Machine-learning estimates for real and hypothetical materials

non-crystalline lanthanum silicon oxynitride (La₀.₉₆Si₀.₀₄O₁.₂₆₂N₀.₁₇₂) | ML-r²SCAN with HSE06's shift (remark: a learned potential made the glass; this method failed a lab check) | predicted Eg (Tauc) 3.30 eV
amorphous In46Zn23Sn20Al11 oxide | ML-r²SCAN+rVV10 (remark: a learned potential made the glass) | Young modulus 112 GPa
Rb8TeSeF4 (space group Cmcm) | ML-r²SCAN+rVV10 | hole mass 2.87 mₑ
Ca₂Si₉B₃₆O (space group Cm, no. 8) | ML-DFT-r2SCAN | shear modulus 148 GPa
EuTiF₇ (space group P2₁, no. 4) | ML-r²SCAN and HSE06 | static relative permittivity 9.1
LiMo₁₀N₁₂ (space group Pm-3, no. 200) | ML-DFT-r2SCAN | shear modulus 177 GPa
non-crystalline tin indium gallium oxide (In/(Sn+In+Ga) = 0.2, Ga/(Sn+In+Ga) = 0.05) | ML-r²SCAN+rVV10 (remark: a learned potential made the glass) | Young modulus 125 GPa
LaSiAsO₆ (space group P-6c2, no. 188) | ML-DFT-r2SCAN | hole mass 2.93 mₑ
tetragonal YSi₂(001)/tetragonal TlAlF₄(001) stack | ML-r²SCAN+rVV10 with HSE06 band edges (remark: this method failed a lab check) | ΦBn 2.32 eV
Ca2AlSbO6 (space group P21/c) | ML-DFT-r2SCAN | electronic contribution to the dielectric constant 3.63
tetragonal Zr₉S₂(110)/tetragonal In(110) stack | ML-r²SCAN+rVV10 (remark: this method failed a lab check) | ideal work of separation (W_sep) 2.78 J m⁻²
NaAgGeSeS₂ (13-1) surface (space group Cc, no. 9) | ML-DFT-r2SCAN | VBM depth below vacuum 5.45 eV
Ba₃SrBi₂Rh₂N₂ (space group P4/mmm, no. 123) | ML-r²SCAN+rVV10 | predicted band gap Eg 0.00 eV
HfZr₃Sn₄O₁₂ (space group Pc, no. 7), F substituting for O (FO) | an ML model of the study of a defect (r²SCAN+rVV10, against HSE06's band edges) (remark: further charges may be stable) | ΔHf of the defect at EF = E_VBM + Eg/2 in its most favorable growth limit 0.32 eV
SrHfO₃/AgSbO₃ interface, (001) orientation, at the in-plane lattice constant of LaYO₃ | an ML model of a dielectric-dependent hybrid + spin-orbit coupling (remark: this method failed a lab check) | CBM of the second layer relative to the first layer -4.04 eV
Sr3V2O8 (space group R-3m), Sr migration by the vacancy mechanism, charge: 2, path: the easiest | ML-r²SCAN on a learned potential's paths | activation energy for migration 1.13 eV
Ir4ZnGe (space group P4/nmm), (001) surface | ML-DFT-r2SCAN | WF 4.61 eV
Gd₂O₃/monolayer MoS₂ gate stack | ML-r²SCAN with hybrid band edges (remark: a learned potential made the glass; this method failed a lab check) | CBM of the insulator relative to the semiconductor 3.29 eV
Hg₃TeSe₂ (space group P-1, no. 2) | ML-r²SCAN+rVV10 | electron effective mass m* 0.110 mₑ
non-crystalline Zr₀.₇₄Y₀.₂₆O₁.₈₇ | ML-r²SCAN+rVV10 (remark: a learned potential made the glass) | Young modulus 134 GPa
non-crystalline barium magnesium oxynitride (Ba₀.₇₄Mg₀.₂₆O₀.₃₅₃N₀.₄₃₁) | ML-r²SCAN with HSE06's shift (remark: a learned potential made the glass; this method failed a lab check) | predicted Eg (Tauc) 2.28 eV
non-crystalline Te₀.₇Ge₀.₂₆As₀.₀₄ | ML-DFT-r2SCAN (remark: a learned potential made the glass) | static relative permittivity 27.1
P2/c ZnWO4(010) on P-43m Cu3VSe4(110) | ML-r²SCAN+rVV10 with HSE06 band edges | VBM of the film relative to the substrate -3.04 eV
cubic GaP(110) deposited on orthorhombic GeS(001) | ML-r²SCAN+rVV10 with HSE06 band edges | VBM of the film relative to the substrate -0.10 eV